# Machine-learning estimates for possibly hypothetical materials (not calculations)

Within ML-r2SCAN+U, Cr2InBaO8 [P4/m, No. 83] is found to have an imaginary part of the interband dielectric function at 0.75 eV of 0.7. Within ML-r2SCAN+rVV10, Pb8NiSe7 [Cmcm, No. 63] is found to have a reflectance dip wavelength of 518 nm. AuAlHf2 [P4/mmm, No. 123] was studied in ML-r2SCAN meta-GGA, where its imaginary part of the interband dielectric function at 3 eV equals 12. SnCu3CdPCl7 [P1, No. 1] was studied in ML-r2SCAN+rVV10, where its estimated minimum direct energy gap equals 0.8 eV. Within ML-r2SCAN meta-GGA, IrMnO4 [Cmmm, No. 65] is found to have an abs((N_↑ − N_↓)/(N_↑ + N_↓)) at E_F of 40 %. Within ML-r2SCAN+rVV10, TlNaTe3 [Cm, No. 8] is found to have an energy separation between the two lowest conduction bands of 0.8 eV. Within ML-r2SCAN+rVV10, GaCuCl4 [I-4, No. 82] is found to have a vibrational free energy at 1000 K of -425 meV atom⁻¹. Within ML-HSE06 with spin–orbit coupling, the junction between In0.125Al0.5Ga0.375N and InAlN (In content 18.75%), coherently strained to (0001)-oriented ZnO is found to have an estimated band gap of In0.1875Al0.8125N of 3.8 eV.